Machine-learning estimates, not calculations

Task: estimate the surrogate r2SCAN+rVV10 result for the cubic LaPt2(110)/cubic PdGa(110) interface.
Answer: ideal work of separation 2.9 J/m2

Task: estimate the surrogate r2SCAN+rVV10 result for the monoclinic Sc2Si2O7(010)/trigonal BaMg2Sb2(0001) interface.
Answer: ideal work of separation 1.6 J/m2

Q: What does surrogate r2SCAN+rVV10 give for the cubic NdSe(100)/hexagonal NbAu2(10-11) interface?
A: The ideal work of separation is 2 J/m2.

Q: What does surrogate r2SCAN+rVV10 give for the orthorhombic ScSi(111)/tetragonal RuO2(110) interface?
A: The ideal work of separation is 3.6 J/m2.

Q: What does surrogate r2SCAN+rVV10 give for P63/mmc Mg(0001) on R-3m Sb2Te2Se(0001) (remark: this method failed a lab check: work of separation)?
A: The ideal work of separation is 0.5 J/m2.

Q: What does surrogate r2SCAN+rVV10 give for Pna21 ZnGeN2(010) on Pna21 MgGeN2(010)?
A: The ideal work of separation is 3.9 J/m2.

Q: What does surrogate r2SCAN+rVV10 give for the trigonal CaMg2As2(0001)/rhombohedral CdCl2(0001) interface?
A: The ideal work of separation is 0.2 J/m2.

Q: What does surrogate r2SCAN+rVV10 give for the hexagonal AlTi4N3(0001)/orthorhombic Ru5Si3(100) interface?
A: The ideal work of separation is 5.4 J/m2.

Q: What does surrogate r2SCAN+rVV10 give for the rhombohedral Ni3Se2(10-11)/orthorhombic PbZrO3(001) interface (remark: this method failed a lab check: work of separation)?
A: The ideal work of separation is 0.9 J/m2.

Q: What does surrogate r2SCAN+rVV10 give for the hexagonal Nb2GaC(0001)/TiSi2(001) [Fddd] interface?
A: The ideal work of separation is 4.6 J/m2.

Q: What does surrogate r2SCAN+rVV10 give for the tetragonal MoO2(100)/tetragonal Hf3Si2(100) interface?
A: The ideal work of separation is 2.9 J/m2.

Q: What does surrogate r2SCAN+rVV10 give for the hexagonal Sc5Ge3(0001)/tetragonal CoPt(101) interface?
A: The ideal work of separation is 3.2 J/m2.

Q: What does surrogate r2SCAN+rVV10 give for the cubic ZrN(100)/hexagonal NbB2(11-20) interface?
A: The ideal work of separation is 3.3 J/m2.

Q: What does surrogate r2SCAN+rVV10 give for the Ce(111)–B-terminated ScB2(11−21) (aluminium diboride structure) interface (remark: this method has passed no lab check, and failed one on pairs that react)?
A: The ideal work of separation is 4 J/m2.

Task: estimate the surrogate r2SCAN+rVV10 result for P63/mmc La(0001) on P-4m2 InGaP2(112) [zincblende (110)] (remark: this method failed a lab check: work of separation).
Answer: ideal work of separation 2.3 J/m2

Q: What does surrogate r2SCAN+rVV10 give for the trigonal SrMg2Sb2(0001)/rhombohedral RbSmO2(0001) interface?
A: The ideal work of separation is 0.2 J/m2.

Q: What does surrogate r2SCAN+rVV10 give for the CoAl(110)–WSi2(001) (molybdenum disilicide structure) interface (remark: this method has passed no lab check, and failed one on pairs that react)?
A: The ideal work of separation is 3.8 J/m2.

Task: estimate the surrogate r2SCAN+rVV10 result for the hexagonal Co(10-10)/orthorhombic AgCuS(010) interface (remark: this method failed a lab check: work of separation).
Answer: ideal work of separation 2.2 J/m2

Task: estimate the surrogate r2SCAN+rVV10 result for the cubic Rh2P(111)/hexagonal ZnO(11-20) interface (remark: this method failed a lab check: work of separation).
Answer: ideal work of separation 1.3 J/m2

Task: estimate the surrogate r2SCAN+rVV10 result for the orthorhombic Zr2Se(010)/rhombohedral Sb2Te3(0001) interface (remark: this method failed a lab check: work of separation).
Answer: ideal work of separation 1.9 J/m2

Task: estimate the surrogate r2SCAN+rVV10 result for I-42d SiO2(110) on I-42m Zr3GeO8(001).
Answer: ideal work of separation 2.7 J/m2

Q: What does surrogate r2SCAN+rVV10 give for the cubic TaN(100)/orthorhombic VB(010) interface?
A: The ideal work of separation is 6 J/m2.

Task: estimate the surrogate r2SCAN+rVV10 result for the orthorhombic SrNbO3(100)/cubic LaCd(100) interface.
Answer: ideal work of separation 1.7 J/m2

Q: What does surrogate r2SCAN+rVV10 give for the orthorhombic NiGe(011)/cubic PdGa(100) interface?
A: The ideal work of separation is 2.1 J/m2.